These calculated values have been blurred a little, so none is exact.

Checked the approximate DFT (r2SCAN) diffusional activation energy for vacancy-assisted diffusion of substitutional Ni on Ru sites in ruthenium metal (Ru) and got 4.49 eV.
With the approximate hybrid DFT (HSE06) functional, the partitioning energy (bulk GaAs minus bulk Ge) for the GaAs/Ge(001) heterojunction with H incorporated interstitially at the interface (1.55×10¹⁴ per cm²) (remark: another sort of site lies lower) works out to about 0.3 eV.
We consider Sb in place of Ge or Si at the interface of Si0.5Ge0.5 on Ge(001) (1.55×10¹⁴ per cm²) (remark: the alloy is an ordered stand-in), for which the approximate DFT (r2SCAN) partitioning energy (bulk Si$_{0.5}$Ge$_{0.5}$ minus bulk Ge) is about -0.21 eV.
With approximate hybrid DFT (HSE06), the pairing energy (energy released on pairing) for neutral defects for the F–F complex (F$_\text{O}$–F$_\text{O}$) in rhombohedral perovskite lanthanum aluminum oxide is about -0.2 eV.
For S for Si in plane 1 (site 1, with 4 Si as neighbours) at a contact of amorphous Pt0.50Si0.50 on Si, sample 1, the change in n-type Schottky barrier height expected from approximate HSE06 with spin–orbit coupling is -0.50 eV.
Next is the Mg–Cu complex (Mg$_\text{Ga}$–Cu$_\text{Ga}$) in gallium(III) arsenide (GaAs), where approximate hybrid DFT (HSE06) puts the pairing energy (energy released on pairing) for Fermi level at the conduction band minimum at -0.6 eV.
As for In migration by the vacancy mechanism in Ir (Fm-3m, fcc, on Ir's site, paired with a vacancy of Ir), the diffusional activation energy with approximate DFT (r2SCAN) comes out at about 3.36 eV.
The approximate hybrid DFT (HSE06) functional places the trap level E$_{t}$ − E$_{v}$ (+1/+2) for Sr on Hf's site next to Zr on Hf's site in monoclinic HfO2 (P21/c) (remark: the host may rearrange around Sr_Hf–Zr_Hf(+2); the host may rearrange around Sr_Hf–Zr_Hf(+1)) at about 0.38 eV.
Evaluating the migration energy (E$_{m}$) parallel to [0 0 1] for Ag migration by the interstitial mechanism in HfSiO4 (I41/amd, zircon-type, charge 0, unpaired electrons: 1) with approximate hybrid DFT (HSE06) gives 0.1 eV.
Q: What is the approximate hybrid DFT (HSE06) metastable trap depth E$_{c}$ − E$_{t}$ (+1/+2) for S on P's site next to S on P's site in zinc-blende GaP (F-43m)? A: 0.0 eV.
For the Hg$_{0.125}$Cd$_{0.875}$S$_{0.125}$Te$_{0.875}$/HgCdTe (Hg fraction 0.625) interface on CdTe(001), the conduction band step from Hg$_{0.125}$Cd$_{0.875}$S$_{0.125}$Te$_{0.875}$ to Hg$_{0.625}$Cd$_{0.375}$Te expected from approximate HSE06 with spin–orbit coupling is -0.7 eV.
When Pd in Ta at 600 K is treated with approximate DFT (r2SCAN), the free energy of grain boundary segregation is -0.6 eV.
For a vertical PtSSe/PtTeSe heterostructure of monolayers, we find the approximate r²SCAN+rVV10 with HSE06 band edges conduction band step from PtTeSe to PtSSe to be about 0.21 eV.
In the approximate DFT (r2SCAN) description of the Sc–Al complex (Sc$_\text{Hf}$–Al$_\text{Hf}$) in ordered Hf$_{0.5}$Zr$_{0.5}$O$_{2}$ (Pc, an ordered alloy) (remark: the host may rearrange around Al_Hf–Sc_Hf(0)), the pairing energy (energy released on pairing) for (Al$_\text{Hf}$-Sc$_\text{Hf}$)[0] from Al$_\text{Hf}$[0] + Sc$_\text{Hf}$[0] is 1.14 eV.
For the valence band step from Si$_{0.25}$Ge$_{0.75}$ to Ge of the interface of Ge on Si0.25Ge0.75(001) (remark: the alloy is an ordered stand-in), approximate DFT (r2SCAN) yields about 0.21 eV.
